| formula | symmetry | system | theory | surface energy σ [J m-2] |
|---|---|---|---|---|
| Ba3CaSi2 | No. 72 | (001) facet | ML-r2SCAN | 0.44 |
| HgIn2SnP4 | I-4 | (211) surface | ML-r2SCAN | 0.71 |
| Rh3Ta2 | No. 12 | (111) facet | ML-r2SCAN | 2.50 |
| BaIrO3 | No. 15 | (10-1) facet | ML-r2SCAN | 0.81 |
| Al2F17Ga2YZn | No. 15 | (101) facet | ML-r2SCAN | 0.71 |
| GaN2SbSr3 | No. 19 | (102) facet | ML-r2SCAN+rVV10 | 0.87 |
| Au2Mg | No. 227 | (111) facet | ML-r2SCAN | 0.89 |
| GaHO2 | No. 36 | (010) facet | ML-r2SCAN+U+rVV10 | 0.54 |